Surrogate-model predictions

Task: estimate the ML-HSE06 result for a C–Nb defect pair (CN–NbAl) in aluminum nitride AlN.
Answer: pairing energy for C_N¹⁻ + Nb_Al¹⁺ → (C_N–Nb_Al)⁰ (isolated defects minus complex) 1.17 eV

Task: estimate the surrogate HSE06 result for N on O's site next to interstitial K in monoclinic HfO2 in P21/c.
Answer: pairing energy for N_O²⁺ + K_i¹⁺ → (N_O–K_i)³⁺ (isolated defects minus complex) -0.29 eV

Q: What does ML-predicted HSE06 give for a N–Sc defect pair (NO–ScAl) in α-Al2O3?
A: The pairing energy for neutral defects (isolated defects minus complex) is 0.1 eV.

Q: What does ML-estimated HSE06 give for Lu on Ti's site next to interstitial Fe in anatase TiO2 in I41/amd?
A: The pairing energy for Fermi level at the conduction band minimum (isolated defects minus complex) is 0.14 eV.

Task: estimate the ML-estimated HSE06 result for an In–vacancy defect pair (InSi–VC) in 3C-SiC in F-43m.
Answer: pairing energy for In_Si¹⁻ + Va_C¹⁺ → (In_Si–Va_C)⁰ (isolated defects minus complex) 2.33 eV

Q: What does ML-estimated HSE06 give for Ti on Ga's site next to interstitial Li in wurtzite GaN in P63mc?
A: The pairing energy for Ti_Ga⁰ + Li_i¹⁺ → (Ti_Ga–Li_i)¹⁺ (isolated defects minus complex) is 0.16 eV.